Estimated by a model fitted to DFT

ML-estimated HSE06 gives silicon at a carbon site paired with a carbon vacancy in 4H-SiC a binding energy (positive if they attract) (between neutral defects) of 1.21 eV.
estimated HSE06 predicts that a missing O atom beside substitutional Fe on the Al sublattice in α-Al2O3 has a defect-pair binding energy for Fe_Al(-1) + v_O(0) → Fe_Al–v_O(-1) of 1.17 eV.